Estimated by a model fitted to DFT

At the estimated r2SCAN+rVV10 level, a CdSnAs₂(100)/AlSb(100) stack shows an interfacial work of separation of 1.54 J m-2.
At the estimated r2SCAN+rVV10 level, a KBr(100)/CaMg₂Bi₂(10-11) stack shows an interfacial work of separation of 0.34 J m-2.
At the estimated r2SCAN+rVV10 level, a CoSi₂(110)/K₂O(111) stack (remark: this method failed a lab check: work of separation) shows an interfacial work of separation of 0.75 J m-2.
According to estimated r2SCAN+rVV10, the CuPd(110)–YB-terminated YB₂(11−21) (aluminium diboride type) interface (remark: this method has passed no lab check, and failed one on pairs that react) has an interfacial work of separation of 3.57 J m-2.
At the estimated r2SCAN+rVV10 level, a Ga(001)/NdZn(110) stack shows an interfacial work of separation of 2.1 J m-2.
At the estimated r2SCAN+rVV10 level, a TiO(20-1)/BaZrO₃(100) stack (remark: this method failed a lab check: work of separation) shows an interfacial work of separation of 2.57 J m-2.
According to estimated r2SCAN+rVV10, a Ti₂Se(100)/Ta₃Al₂C(100) stack has an interfacial work of separation of 3.57 J m-2.
According to estimated r2SCAN+rVV10, a ZrGe(110)/ZrTe(10-10) stack has an interfacial work of separation of 1 J m-2.
According to estimated r2SCAN+rVV10, an IrGe₄(10-11)/BP(110) stack (remark: this method failed a lab check: work of separation) has an interfacial work of separation of 1.77 J m-2.
According to estimated r2SCAN+rVV10, a LaCuO₃(01-12)/HfTe₃(001) stack has an interfacial work of separation of 0.67 J m-2.
According to estimated r2SCAN+rVV10, a ThIr₅(0001)/K₃Sb(0001) stack (remark: this method failed a lab check: work of separation) has an interfacial work of separation of 1.62 J m-2.
According to estimated r2SCAN+rVV10, Ir(001) on O-ended PtCoO2(01−11) (delafossite structure) (remark: this method has passed no lab check, and failed one on pairs that react) has an interfacial work of separation of 2.9 J m-2.
At the estimated r2SCAN+rVV10 level, the In(101)–YPO₄(100) (zircon type) interface (remark: this method failed a lab check: a work of adhesion's change between two substrates) shows an interfacial work of separation of 0.47 J m-2.
At the estimated r2SCAN+rVV10 level, a Th(100)/Y₂C(0001) stack shows an interfacial work of separation of 1.77 J m-2.
According to estimated r2SCAN+rVV10, an Au(111)/SnF₄(001) stack (remark: this method failed a lab check: work of separation) has an interfacial work of separation of 0.32 J m-2.
At the estimated r2SCAN+rVV10 level, a NiAl(110)/KF(100) stack (remark: this method failed a lab check: work of separation) shows an interfacial work of separation of 0.4 J m-2.
At the estimated r2SCAN+rVV10 level, a BaZrO₃(100)/PtGeSe(010) stack shows an interfacial work of separation of 0.69 J m-2.
At the estimated r2SCAN+rVV10 level, a hexagonal La(0001)/HfIr₃(111) stack shows an interfacial work of separation of 3.78 J m-2.
At the estimated r2SCAN+rVV10 level, a LaMg(100)/Pt₅Se₄(001) stack shows an interfacial work of separation of 2.84 J m-2.
At the estimated r2SCAN+rVV10 level, a CoSi₂(111)/Tb(10-11) stack shows an interfacial work of separation of 3.63 J m-2.
At the estimated r2SCAN+rVV10 level, P63/mmc NbSe2(0001) on P21/c Ba2TiO4(010) (remark: this method failed a lab check: work of separation) shows an interfacial work of separation of 0.49 J m-2.
At the estimated r2SCAN+rVV10 level, a NiSi(111)/ZrSi(001) stack shows an interfacial work of separation of 3.53 J m-2.
At the estimated r2SCAN+rVV10 level, a TeO₂(110)/Sr₂GeSe₄(100) stack shows an interfacial work of separation of 1.06 J m-2.
At the estimated r2SCAN+rVV10 level, a GdSb(100)/hexagonal CdSe(10-10) stack (remark: this method failed a lab check: work of separation) shows an interfacial work of separation of 0.84 J m-2.